A fitted model's guesses for materials that may not exist (not first-principles results):

an ML model of a dielectric-dependent hybrid + SOC run on LaGa0.75In0.25O3/K0.5Ag0.5NbO3 on LaGa0.5Sc0.5O3(001) (remark: this method failed a lab check) finished: valence-band edge of LaGa₀.₇₅In₀.₂₅O₃ above that of K₀.₅Ag₀.₅NbO₃ = -0.5 eV
an ML model of a dielectric-dependent hybrid + SOC run on LaScO₃/SrTi₀.₇₅Sn₀.₂₅O₃ heterojunction, coherently strained to (001)-oriented SrZr₀.₅Ti₀.₅O₃ (remark: this method failed a lab check) finished: valence-band edge of LaScO₃ above that of SrSn₀.₂₅Ti₀.₇₅O₃ = -0.1 eV
an ML model of a dielectric-dependent hybrid + SOC run on PbTiO₃/YGaO₃ heterojunction, coherently strained to (001)-oriented CaSnO₃ (remark: this method failed a lab check) finished: valence-band edge of PbTiO₃ above that of YGaO₃ = 1.4 eV
an ML model of a dielectric-dependent hybrid + SOC run on β-Ga₁.₅Al₀.₅O₃/β-In₀.₂₅Al₀.₇₅GaO₃ heterojunction, coherently strained to (2̄01)-oriented β-AlGaO₃ (remark: this method failed a lab check) finished: valence-band edge of β-Al₀.₅Ga₁.₅O₃ above that of β-Al₀.₇₅In₀.₂₅GaO₃ = -0.1 eV